Rough figures, taken from calculations and perturbed at random.

This section concerns 1L-InSe/1L-SnS2, whose electron barrier from the lower sheet into the upper in approximate r2SCAN+rVV10 with HSE06 band edges is 0.79 eV.
As for migration of the arsenic interstitial in WSe2 (tungsten(IV) selenide) (P6_3/mmc, bulk 2H, neutral, unpaired electrons: 1), the migration barrier (within the (0 0 1) plane) with approximate HSE06 comes out at 0.80 eV.
In the approximate r2SCAN description of the Mo Σ9(221) GB with interstitial C at site 1, the segregation energy per defect is about -1.9 eV.
This section concerns a Σ = 7 (123) boundary in Mo with C inserted into interstice 3, whose segregation energy per defect in approximate r2SCAN (VASP, on a learned potential's structure, mesh ang: 32) is about -1.98 eV.
Approximate r2SCAN | the crystalline Ir3Sc–a-HfO2 interface, interfacial oxygen 2 nm⁻² (remark: a learned potential made the glass) | unrelaxed work of separation | about 3.70 J/m²
For the migration barrier (in all three dimensions) for V_{Ti}-mediated Mg_{Ti} diffusion in TiO2 (titanium(IV) oxide) (P4_2/mnm, rutile, -6 charge state) (remark: 1 of the search's elastic bands or relaxations gave no result, which could hide a lower path; The guest and the vacancy have formal charges of one sign, so they may repel, and be kept together only by the definition), the approximate r2SCAN value is about 1.91 eV.
The entry for substitutional Zn on Ge or Si sites at the Si0.5Ge0.5/Si(111) interface (areal density 1.95 × 10¹⁴ cm⁻²) (remark: the alloy is an ordered stand-in) records the approximate HSE06 partition energy (inside Si0.5Ge0.5 less inside Si) as -0.59 eV.
